Neural-network predictions

* monolayer HfSe2/ZrTe2: ML-r2SCAN+rVV10 with HSE06 band edges (remark: this method failed a lab check) electron injection barrier 0.31 eV
* ordered InTe0.25Se0.75 (space group R3m): ML-hybrid DFT (HSE06) optical permittivity ε_opt 7.28
* CsTbP4O12 (space group P-1): ML-hybrid DFT (HSE06) (remark: 4f levels left out) estimated band gap 7.50 eV
* Y2Rh3Zn (space group P6_3/mmc): ML-DFT (r2SCAN) bulk modulus K 141 GPa
* HgBeSiO4 (space group I-4), Ni_Si: ML-r2SCAN with HSE06 band edges (remark: further charges may be stable) charge-state transition level (+1/0) referenced to the VBM 0.96 eV
* YMoC2 (space group P2_1/m): ML-DFT (r2SCAN) resistivity ρ at 300 K 78 μΩ-cm
* In5As3S3 (space group Pmm2): ML-r2SCAN+rVV10, without spin-orbit coupling, over all directions electron effective mass m* 0.107 mₑ
* Ti2TeSb (space group Cmcm): ML-DFT (r2SCAN) estimated band gap 0.00 eV
* CsRuTeO6 (space group Cmc21): ML-DFT (r2SCAN) electron effective mass m* 2.43 mₑ
* Ca2PtSnO6 (space group P2_1/c), Li_Ca, in the growth that favours it most: ML-r2SCAN with HSE06 band edges (remark: further charges may be stable) ΔHf (EF = E_VBM + Eg/2) 0.87 eV
* pyrochlore Nd2Ru2O7, at 300 K: ML-DFT (r2SCAN) isotopically pure lattice thermal conductivity 5.2 W m⁻¹ K⁻¹
* interface of LaScO3 with BaSnO3, (001) orientation, at the in-plane lattice constant of Pb0.5Sr0.5Hf0.75Sn0.25O3: an ML model of a dielectric-dependent hybrid with spin–orbit coupling (remark: this method failed a lab check) barrier height for holes going from LaScO3 to BaSnO3 0.54 eV
* CsNp2O7 (space group P2/m): ML-DFT (r2SCAN) (remark: without LO-TO splitting) ω_max(Γ) 856 cm^-1
* crystalline YZrN2 electrode on amorphous ZrO2: ML-DFT (r2SCAN) (remark: a learned potential made the glass) unrelaxed interfacial separation energy per unit area 2.64 J m⁻²
* Cd(0001) on LaScO3(010) (orthorhombic perovskite structure): ML-r2SCAN+rVV10 (remark: this method failed a lab check) work of separation 1.19 J m⁻²
* CaNi2As2 (space group I4/mmm), Ca and Ni on each other's sites, charge: 0: ML-DFT (r2SCAN) energy cost of swapping two nearby atoms 3.89 eV
* Ti3PdC (space group I4/mcm): ML-DFT (PBEsol) bulk modulus K 183 GPa
* Sc3Rh2As3 (space group Cmcm), (100) face: ML-DFT (r2SCAN) work function 4.12 eV
* Cu2HgSiSe2S2 (space group Fmm2), As_Si: ML-hybrid DFT (HSE06) (remark: further charges may be stable) charge-state transition level (+1/0) referenced to the VBM 1.12 eV
* Sc6CrB14Au (space group P1): ML-DFT (r2SCAN) estimated band gap 0.00 eV
* glassy Si-Ta-Sr-O-N (cation ratio Si:Ta:Sr = 81:10:9, N/(N+O) = 0.36): an ML model of a learned potential density 3.42 g/cm³
* Al2CS (space group P-4m2), Ti_Al: ML-r2SCAN with HSE06 band edges (remark: further charges may be stable) charge-state transition level (+1/0) referenced to the VBM 1.11 eV
* glassy Hf-Zr-Al-O-N (cation ratio Hf:Zr:Al = 41:33:26, N/(N+O) = 0.4): ML-r2SCAN+rVV10 (remark: a learned potential made the glass) density 7.02 g/cm³
* glassy Hf–As–S (28 at.% Hf, 49 at.% As and 23 at.% S): ML-r2SCAN with HSE06's shift (remark: a learned potential made the glass; this method failed a lab check) estimated Tauc bandgap Eg 1.88 eV